CsLaTi₂O₆(110) surface (space group #221) / ML-r2SCAN+rVV10 / E_vac − E_VBM 5.64 eV